# Surrogate-model predictions

When amorphous Si58B36Ge6 oxide is calculated with ML-r²SCAN+rVV10 (remark: a learned potential made the glass), the dens. is 2.17 g/cm³. When an amorphous SiO$_2$/HfO$_2$ stack with a layer of titanium oxide at a cation areal density of 10.9×10¹⁴ cm⁻² is calculated with ML-DFT-r2SCAN (remark: a learned potential made the glass; this method failed a lab check; the HfO2 is largely crystalline), the shift in threshold voltage is -0.090 V.